# Properties predicted by machine learning for known or invented materials

At the ML-r2SCAN level, rhombohedral strontium metaphosphate in R-3c shows an average LO phonon energy of 51.8 meV.
At the ML-r2SCAN level, monoclinic KNaZnAs2O7 in P21/c shows an average LO phonon energy of 41.9 meV.
At the ML-r2SCAN level, cubic Sc2GeO5 in P-43m shows an average LO phonon energy of 75.5 meV.
At the ML-r²SCAN+rVV10 and r²SCAN level, orthorhombic La2TiCd2SiTe9 in Pnma shows an average LO phonon energy of 15.5 meV.
At the ML-r2SCAN level, rhombohedral Mg5I2O12 in R-3 shows an average LO phonon energy of 72.6 meV.
At the ML-r²SCAN+rVV10 and r²SCAN level, CsCuO in I4/mmm shows an average LO phonon energy of 19.8 meV.
At the ML-r2SCAN level, SbCoO3 in Pnma shows an average LO phonon energy of 52.4 meV.
At the ML-r2SCAN level, Al2Sn2As7P7 in I-43d shows an average LO phonon energy of 24.2 meV.
At the ML-r²SCAN+rVV10 and r²SCAN level, ZnMoTeO6 in P21212 shows an average LO phonon energy of 53.8 meV.
At the ML-r²SCAN+rVV10 and r²SCAN level, orthorhombic NiVO4 in Imma shows an average LO phonon energy of 69.2 meV.
According to ML-r2SCAN, tetragonal AgAlGeS4 in P4/nmm has an average LO phonon energy of 36.4 meV.
According to ML-r²SCAN+rVV10 and r²SCAN, orthorhombic Fr2AgSb in Cmcm has an average LO phonon energy of 12.0 meV.
According to ML-r2SCAN, triclinic UB6O12 in P-1 has an average LO phonon energy of 87.0 meV.
According to ML-r²SCAN+rVV10 and r²SCAN, Al3SbSe3 in Cm has an average LO phonon energy of 36.5 meV.
According to ML-r2SCAN, orthorhombic SrCO2 in Pnma has an average LO phonon energy of 43.1 meV.
At the ML-r²SCAN+rVV10 and r²SCAN level, rhombohedral rubidium(I) oxide in R-3m shows an average LO phonon energy of 38.7 meV.
At the ML-r²SCAN+rVV10 and r²SCAN level, Li3NbTe4 in P-43m shows an average LO phonon energy of 33.4 meV.
According to ML-r²SCAN+rVV10 and r²SCAN, orthorhombic HfP2S6 in Fdd2 has an average LO phonon energy of 36.1 meV.
According to ML-r2SCAN, LiNdSiO4 in Pbcn has an average LO phonon energy of 64.1 meV.
At the ML-r2SCAN level, orthorhombic ZrIn2GeWO11 in Ccce shows an average LO phonon energy of 64.2 meV.
According to ML-r²SCAN+rVV10 and r²SCAN, monoclinic In7BSe20 in Cm has an average LO phonon energy of 14.1 meV.
At the ML-r²SCAN+rVV10 and r²SCAN level, triclinic CaMo2O5(SeO3)2 in P-1 shows an average LO phonon energy of 63.7 meV.
At the ML-r2SCAN level, cubic Ag6SnWSe8 in F-43m shows an average LO phonon energy of 15.8 meV.
According to ML-r2SCAN, tetragonal Dy6Lu2Po3O9 in I-4 has an average LO phonon energy of 37.2 meV.